Surrogate-model predictions

C2/m TiO(001) on I4/mmm TiAl3(112)
functional: ML-estimated r2SCAN+rVV10
W_sep: 2.3 J/m^2

P4/mmm CoPt(100) on F-43m GaAs(110)
functional: ML-estimated r2SCAN+rVV10
remark: this method failed a lab check: work of separation
W_sep: 2.3 J/m^2

P63mc CdBr2(0001) on C2/m MnPS3(001)
functional: ML-estimated r2SCAN+rVV10
W_sep: 0.2 J/m^2

P63/mcm Hf5Si3(10-10) on P213 ZrOS(110)
functional: ML-estimated r2SCAN+rVV10
remark: this method failed a lab check: work of separation
W_sep: 2.6 J/m^2

Fd-3m YRh2(111) on P-31m PbSb2O6(11-20)
functional: ML-estimated r2SCAN+rVV10
remark: this method failed a lab check: work of separation
W_sep: 3.8 J/m^2

Sr(001) on VC(001) (rock salt structure)
functional: ML-estimated r2SCAN+rVV10
remark: this method has passed no lab check, and failed one on pairs that react
W_sep: 1.5 J/m^2

Pt3Sn(111) on Li2SiO3(100) (lithium metasilicate structure)
functional: ML-estimated r2SCAN+rVV10
remark: this method failed a lab check: a work of adhesion's change between two substrates
W_sep: 0.6 J/m^2

P4/mcc NbTe4(110) on R-3m CuRhO2(10-14)
functional: ML-estimated r2SCAN+rVV10
remark: this method failed a lab check: work of separation
W_sep: 0.9 J/m^2

Fm-3m Co2FeAl(111) on Fm-3m Rb2PtCl6(111)
functional: ML-estimated r2SCAN+rVV10
remark: this method failed a lab check: work of separation
W_sep: 1.2 J/m^2

P6222 NbGe2(10-10) on Pm-3m FeCo(110)
functional: ML-estimated r2SCAN+rVV10
W_sep: 3.5 J/m^2

Fm-3m Ir(110) on Pnma NiGe(001)
functional: ML-estimated r2SCAN+rVV10
W_sep: 4 J/m^2

P42/mnm TaO2(110) on Pm-3n W(100)
functional: ML-estimated r2SCAN+rVV10
W_sep: 2.7 J/m^2

P4/mmm NbIr(110) on P-1 CaGe2O5(10-1)
functional: ML-estimated r2SCAN+rVV10
remark: this method failed a lab check: work of separation
W_sep: 2.6 J/m^2

Fm-3m LuS(100) on Fd-3m Ge(100)
functional: ML-estimated r2SCAN+rVV10
remark: this method failed a lab check: work of separation
W_sep: 1.5 J/m^2

P4/mmm FeNi(001) on Fd-3m YNi2(111)
functional: ML-estimated r2SCAN+rVV10
W_sep: 3.1 J/m^2

Pm-3m ScPt3(100) on I4mm BaSrTi2O6(110) [perovskite (100)]
functional: ML-estimated r2SCAN+rVV10
remark: this method failed a lab check: work of separation
W_sep: 2.7 J/m^2

Fm-3m BaO(100) on C2/m AlNbO4(001)
functional: ML-estimated r2SCAN+rVV10
W_sep: 0.9 J/m^2

Immm V3B4(110) on Fm-3m Al(110)
functional: ML-estimated r2SCAN+rVV10
W_sep: 3.1 J/m^2

Pm-3m MgAg(100) on Pm-3m CsPbF3(100)
functional: ML-estimated r2SCAN+rVV10
remark: this method failed a lab check: work of separation
W_sep: 1 J/m^2

F-43m ZnS(110) on Fd-3m Ca2Nb2O7(110)
functional: ML-estimated r2SCAN+rVV10
W_sep: 0.7 J/m^2

Pnma NiGe(001) on R-3 ZnSnF6(01-12)
functional: ML-estimated r2SCAN+rVV10
remark: this method failed a lab check: work of separation
W_sep: 0.6 J/m^2

Fm-3m Fe3Si(110) on Fm-3m Rh(110)
functional: ML-estimated r2SCAN+rVV10
W_sep: 5 J/m^2

P21/m NbSe3(10-1) on Fm-3m HfO2(110)
functional: ML-estimated r2SCAN+rVV10
remark: this method failed a lab check: work of separation
W_sep: 0.4 J/m^2

P63/mmc BaAgSb(0001) on I4/mcm TlInTe2(100)
functional: ML-estimated r2SCAN+rVV10
W_sep: 0.5 J/m^2

Pb(001) on Hf-ended SrHfO3(101) (orthorhombic perovskite structure)
functional: ML-estimated r2SCAN+rVV10
remark: this method failed a lab check: a work of adhesion's change between two substrates
W_sep: 0.7 J/m^2

R-3m RbTbSe2(10-14) on P-3m1 BaMg2Sb2(0001)
functional: ML-estimated r2SCAN+rVV10
W_sep: 0.7 J/m^2

Cmcm V2B3(010) on R-3m CaGa2As2(10-14)
functional: ML-estimated r2SCAN+rVV10
remark: this method failed a lab check: work of separation
W_sep: 2.2 J/m^2

Pnma LaYO3(100) on F-43m CdSe(110)
functional: ML-estimated r2SCAN+rVV10
W_sep: 1.1 J/m^2

P4/nmm TaMoN(001) on Fm-3m VN(100)
functional: ML-estimated r2SCAN+rVV10
W_sep: 1.5 J/m^2

Fm-3m NdS(100) on I4/mcm Fe2B(101)
functional: ML-estimated r2SCAN+rVV10
W_sep: 1.9 J/m^2

P-3m1 TiTe2(0001) on Pm-3m TbZn(100)
functional: ML-estimated r2SCAN+rVV10
W_sep: 1.9 J/m^2

P63/mmc Mg(10-11) on Cmc21 WP2(021)
functional: ML-estimated r2SCAN+rVV10
W_sep: 2 J/m^2